{"compound": "Ag6SiO4(SO4)", "space_group": "I41/amd", "system": "B on Si's site", "method": "ML-r2SCAN, against HSE06's band edges", "min(E_T − E_V, E_C − E_T) for the deepest defect level [eV]": 0.151}
{"compound": "Lu2ZnO2S2", "space_group": "P-4m2", "system": "P on S's site", "method": "ML-r2SCAN, against HSE06's band edges", "min(E_T − E_V, E_C − E_T) for the deepest defect level [eV]": 1.41}